Formula, Symmetry, Case, Functional, Remark, Result
Gd3InS6, Pnnm, -, ML-DFT-r2SCAN, -, high-frequency dielectric constant 7.62
cubic Fe3O4 (111) deposited on t-ZrO2 (001), -, -, ML-r2SCAN+rVV10 with HSE06 band edges, this method failed a lab check, electron injection barrier 1.39 eV
SrZnAsF, P4/nmm, O on F's site, ML-DFT-HSE06, further charges may be stable, trap level E_t − E_v (0/−1) 0.00 eV
BaMn3Ge2(0001) slab, P6_3/mmc, -, ML-DFT-r2SCAN, -, surface formation energy 0.84 J/m^2